rhombohedral SnBi$_6$Te$_{10}$ (R-3m, No. 166) by ML-r2SCAN+rVV10 shifted to the HSE06 gap → optical birefringence (λ → ∞) 0.3